Compound, Method, Φ_Bn [eV]
Sb (0001) on top of AlN (10−10), ML-r²SCAN+rVV10 with HSE06 band edges, 3.17
Pt3Sn (111) on top of ZrSiO4 (100), ML-r²SCAN+rVV10 with HSE06 band edges, 2.51